Properties predicted by machine learning for real and hypothetical materials (not calculations):

| Compound | Symmetry | Method | Result |
|---|---|---|---|
| beta-YF3-type samarium fluoride | - | ML-HSE06 hybrid DFT | birefringence 0.03 |
| MgPd4Zn2N | Fm-3m, #225 | ML-r2SCAN meta-GGA | square root of the mean-square Fermi velocity 4.7 ×10⁵ m/s |